Surrogate-model predictions

ML-estimated HSE06 gives Hf at a site normally held by Ga as a nearest neighbour of Ni substituting for Ga in In0.5Ga0.5As, with In and Ga in alternate (001) planes (the real alloy is mostly random) a neutral complex dissociation energy of 0.86 eV.

ML-estimated HSE06 predicts that the Y-on-Ti substitution and the Na-on-Ti substitution side by side in anatase TiO2 has a binding energy for Na_Ti(+1) + Y_Ti(0) → Na_Ti–Y_Ti(+1) of 0.38 eV.

ML-HSE06 gives the Mg_Hf-Si_O complex in monoclinic HfO2 a binding energy with pair and constituents neutral of 5.55 eV.

surrogate HSE06 gives the In vacancy with a single N atom replacing P as its nearest neighbour in zinc-blende InP (remark: shallow levels aren't counted) a 0/-1 ionization level above the VBM of 0.39 eV.

ML-HSE06 gives the nearest-neighbour pair of an extra Na atom between lattice sites and F at an interstitial site in diamond cubic Si (Fd-3m) (remark: shallow levels aren't counted) a +2/0 ionization level above the VBM of 0.32 eV.

ML-predicted r2SCAN gives N substituting S and migrating via a S vacancy [-1] in ZnS (zinc-blende) a rate-limiting migration barrier of 2.69 eV.

ML-HSE06 predicts that W occupying one Ga site and an interstitial N atom side by side in zinc-blende GaAs has a binding energy at E_F = the conduction band's bottom of 0.74 eV.

surrogate HSE06 predicts that a P_O substitution paired with a K_i interstitial in wurtzite ZnO has a charge-neutral pair binding energy of 1.82 eV.

ML-predicted HSE06 predicts that the Y_Si-Cr_i complex in orthorhombic Si2N2O (remark: shallow levels aren't counted) has a transition level above valence band (+1/0) of 2.14 eV.

estimated HSE06 gives one Ta atom in place of a host Ga atom next to Mn at an interstitial site in wurtzite GaN (P63mc) (remark: shallow levels aren't counted) a transition level for +4/+3 relative to the VBM of 0.76 eV.

estimated r2SCAN gives Mo migration by the interstitial mechanism in CdTe (F-43m) (zinc-blende, charge +1) an activation energy for migration of 0.7 eV.

estimated r2SCAN predicts that vacancy-assisted Br on As sites (with V_As) [+1] in zinc-blende AlAs has a rate-limiting migration barrier of 2.6 eV.